Output of a DFT surrogate for real and hypothetical materials.

ML-r2SCAN+rVV10 predicts that the BaZr(VO4)2(201) surface (#12) has an ionization energy of 7.4 eV.

ML-r2SCAN gives the NaSrZrTaO6(100) surface (#216) a surface energy of 1.2 J/m2.

ML-HSE06 predicts that a-As13Te8Si14Se65 (remark: a learned potential made the glass) has a predicted gap without tail states of 2.3 eV.

an ML model of the study of a defect (r2SCAN, against HSE06's band edges) gives the point defect Cu_i in antifluorite Mg2C (remark: further charges may be stable) a defect's formation energy in mid-gap, under the growth that favours it of 2.8 eV.